Estimates for ideal, clean interfaces

crystal; method; remark; interface separation energy [J/m^2]
I4/mmm TiAl3(112) on Cmc21 Si2N2O(100); ML-estimated r2SCAN+rVV10; this method failed a lab check: work of separation; 2.92
Mo3B2 (100) [P4/mbm] grown on Ni2Si (001) [Pnma]; ML-estimated r2SCAN+rVV10; -; 4.77